Rough figures, taken from calculations and perturbed at random.

Approximate HSE06 predicts the metastable transition level below conduction band (-1/-2) for Ca_Hf–Lu_Hf in monoclinic HfO2 (P21/c) (remark: the host may rearrange around Ca_Hf–Lu_Hf(-1)) to be 3.4 eV.
With exchange and correlation described by approximate HSE06, the metastable transition level below conduction band (0/-1) for Br_Te–Va_Cd in zinc-blende CdTe is 0.93 eV.
Approximate HSE06 | Al on Zr's site next to Sr on Zr's site in monoclinic ZrO2 (P21/c) (remark: the host may rearrange around Al_Zr–Sr_Zr(-1)) | metastable transition level below conduction band (-1/-2) | about 2.86 eV
Note that the approximate HSE06 metastable transition level below conduction band (+5/+4) for Hf_In–N_O in c-In2O3 (remark: Hf_In–N_O(+5) has rearranged away from the named sites; Hf_In–N_O(+5) may not be converged) is about 1.73 eV.
Note that the approximate HSE06 metastable transition level below conduction band (-1/-2) for Ti_Zr–Va_Zr in baddeleyite (ZrO2) (remark: the host may rearrange around Ti_Zr–v_Zr(-2); Ti_Zr–v_Zr can rearrange into a lower defect) is 3.04 eV.
For Mg_Hf–Va_O in hafnium oxide (HfO2) (Pca21), we find the approximate HSE06 metastable transition level below conduction band (-3/-4) to be about 0.46 eV.
Modelling Al_Mg–H_i in magnesium oxide (MgO) (Fm-3m) with approximate HSE06, one finds that the metastable transition level below conduction band (+2/+1) is 1.1 eV.
As for the Va_Ga defect in indium gallium zinc oxide (InGaZnO4) (P2/m, ordered alloy structure) (remark: v_Ga can rearrange into a lower defect), the metastable transition level below conduction band (-1/-2) with approximate HSE06 comes out at about 1.53 eV.
Property: metastable transition level below conduction band (-1/-2); system: Ta_Zr–Va_Zr in monoclinic ZrO2; approximate HSE06 value: 3.2 eV.
